A fitted model's guesses

When YIn₂AlS₆ (No. 15) (calculated at 300 K) is calculated with ML-r2SCAN+rVV10, the lattice thermal diffusivity is 1.00 mm²/s.
We ran ML-r²SCAN on Dy₃WO₆(InO₃) (No. 173) (calculated at 300 K) and found that its lattice thermal diffusivity is 0.92 mm²/s.
When Nd₃HoBiRh₃O₁₂ (No. 61) (calculated at 300 K) is calculated with ML-r²SCAN, the lattice thermal diffusivity is 1.21 mm²/s.
When BaV2O6 (P63/mcm) (at 300 K) is calculated with ML-r²SCAN, the lattice thermal diffusivity is 1.25 mm²/s.
When Zn₁₂HfGe₅O₂₄ (No. 1) (calculated at 300 K) is calculated with ML-r²SCAN, the lattice thermal diffusivity is 2.02 mm²/s.
When SrCa₉Sn₃O₃ (No. 33) (calculated at 300 K) is calculated with ML-r²SCAN, the lattice thermal diffusivity is 1.18 mm²/s.
When SrZrAl₈Zn₇O₂₂ (No. 2) (calculated at 300 K) is calculated with ML-r²SCAN, the lattice thermal diffusivity is 2.21 mm²/s.
When CdMnGa₄S₈ (No. 5) (calculated at 300 K) is calculated with ML-r²SCAN, the lattice thermal diffusivity is 4.1 mm²/s.
When K₂ThSi₃O₉ (No. 176) (calculated at 300 K) is calculated with ML-r²SCAN, the lattice thermal diffusivity is 0.62 mm²/s.
When sodium stannite (No. 60) (calculated at 300 K) is calculated with ML-r²SCAN, the lattice thermal diffusivity is 1.02 mm²/s.
We ran ML-r²SCAN on Mg3Zr2TiO9 (P-3m1) (at 300 K) and found that its lattice thermal diffusivity is 2.02 mm²/s.
When MgAl2TiO6 (Pna21) (at 300 K) is calculated with ML-r²SCAN, the lattice thermal diffusivity is 2.44 mm²/s.
We ran ML-r²SCAN on SrLa₂O₄ (No. 227) (calculated at 300 K) and found that its lattice thermal diffusivity is 4.5 mm²/s.
We ran ML-r2SCAN+rVV10 on TiNBr (R-3m) (at 300 K) and found that its lattice thermal diffusivity is 6.8 mm²/s.
We ran ML-r²SCAN on Lu₂MgAs₄P₈ (No. 11) (calculated at 300 K) and found that its lattice thermal diffusivity is 1.67 mm²/s.
We ran ML-r²SCAN on RaSiO₃ (No. 14) (calculated at 300 K) and found that its lattice thermal diffusivity is 0.80 mm²/s.